Learned estimates of DFT results for materials that may not exist (not simulated directly):

RbMgPO4 (P-421m)
functional: ML-DFT-r2SCAN
remark: without LO-TO splitting
maximum zone-center phonon frequency (no LO-TO splitting): 1128 cm⁻¹

A-site-ordered perovskite Sn<sub>4</sub>Cu<sub>3</sub>SrO<sub>12</sub>
functional: ML-DFT-r2SCAN
remark: without LO-TO splitting
maximum zone-center phonon frequency (no LO-TO splitting): 684 cm⁻¹

silver mercury gallium sulfide AgHg<sub>2</sub>GaS<sub>4</sub> (I-42m)
functional: ML-r2SCAN+U
remark: without LO-TO splitting
maximum zone-center phonon frequency (no LO-TO splitting): 335 cm⁻¹

AlIn4GaBi2S12 (R3c)
functional: ML-r2SCAN+rVV10
remark: without LO-TO splitting
maximum zone-center phonon frequency (no LO-TO splitting): 417 cm⁻¹

MgCN<sub>3</sub>H<sub>6</sub>I<sub>3</sub> (Cc)
functional: ML-r2SCAN+rVV10
remark: without LO-TO splitting
maximum zone-center phonon frequency (no LO-TO splitting): 3667 cm⁻¹

Ga<sub>3</sub>Ag<sub>3</sub>GeO<sub>8</sub> (P-4)
functional: ML-r2SCAN+rVV10
remark: without LO-TO splitting
maximum zone-center phonon frequency (no LO-TO splitting): 815 cm⁻¹

LiSr4CeZn4P7 (R3m)
functional: ML-r2SCANh
remark: without LO-TO splitting
maximum zone-center phonon frequency (no LO-TO splitting): 363 cm⁻¹

Cu₂MnO₆W (C2/c)
functional: ML-r2SCAN+U
remark: without LO-TO splitting
maximum zone-center phonon frequency (no LO-TO splitting): 831 cm⁻¹